Rough figures, taken from calculations and perturbed at random.

The approximate r2SCAN number for the three-dimensional migration energy of Ar diffusing interstitially in ordered zinc-blende SiGe (neutral) is about 1.36 eV.
The approximate HSE06 prediction for the solute energy difference (germanium interior minus silicon interior) of the Li interstitial at the interface between Ge and the Si(001) substrate (at a coverage of 1.69 × 10¹⁴ atoms cm⁻²) is 0.12 eV.
Our approximate r2SCAN with HSE06 band edges estimate of the φBp for a film of largely disordered Hf3Pt on a-ZrO2, interfacial oxygen 4.5 nm⁻² (remark: a learned potential made the glass; doubtful) is 4.2 eV.
Our approximate r2SCAN estimate of the upper limit of the migration energy for three-dimensional diffusion for diffusion of Ti-site W via Ti vacancies in rutile titania (-2 charge state) is 3.14 eV.
Here the impurity segregation energy from the bulk for sample 8 of an amorphous Ti0.50Si0.50 contact to Si with B inserted in a void within the film (site 1, without neighbours) is given by approximate r2SCAN (VASP, relaxed) as about -0.6 eV.
The predicted Em in the (0 0 1) plane for P migration by the interstitial mechanism in La2O3 (P-3m1, hexagonal, charge +5) (remark: The lowest form's or the saddle's largest moves, in the smaller cell and then in HSE06, add up to over 0.8 Å, so HSE06's value is less sure), using approximate r2SCAN, is about 2.69 eV.
